Wherever a method is named below, the value is a machine-learned estimate of what it would give, not a calculation or measurement. Some random noise has been added.

Here the binding energy (drop in energy from two distant neutral defects to one neutral pair) for one Pd atom in an interstitial position and Mg on the Zr sublattice side by side in ZrSiO4 is given by ML-predicted HSE06 as 6.1 eV.
When the Pt-on-Ca substitution directly beside Ba substituting for Ca in fluorite CaF2 is treated with ML-predicted HSE06, the pair dissociation energy (energy needed to split the neutral pair into isolated neutral defects) is about 0.92 eV.
For In substituting for Zn next to substitutional Zr on the Zn site in zinc-blende ZnS, the neutral-pair binding energy (positive when the pair is more stable than its separate neutral parts) expected from ML-predicted HSE06 is about 0.62 eV.
Estimated pairwise binding energy for B occupying one W site and the Pd_W substitutional defect in adjacent positions in the monolayer WS2 lattice (remark: all defects neutral) (ML-predicted HSE06): about 2.1 eV.
For reference, the ML-predicted HSE06 neutral-pair binding energy for Y2O3 (Ia-3) containing one O atom in an interstitial position and the Bi-on-O substitution as nearest neighbours is 1.98 eV.
